Surrogate-model predictions

Formula & Theory & Work of separation [J/m²] \\
\hline
NiSi$_2$ (110) on a hexagonal Co (0001) substrate & estimated r2SCAN+rVV10 & 3.81 \\